Estimates, from a fitted model

ML-estimated formation enthalpy [eV/atom]
H4Cl2O3 | -0.42
HoBrO | -3.3
F11FeRb2Zn3 | -2.8
Cr(AlF4)2 | -3.5
Al1 F4 Li1 | -3.7
Bi1 Pb2 | -0.05
Si0.162Ge0.648S2 | -0.46
Al1 Mg2 | -0.05
Cl4 In1 K1 | -1.7
Br11 Er1 Fe2 K2 | -1.4
Br2 H4 O2 Sr1 | -1.5
Ag1 Br1 F2 O2 | -0.55
Be2 Ca3 O13 Ti4 | -3.3
In1 Si1 | 0.08
As3 Ba4 | -1.3
P2 S3 | -0.25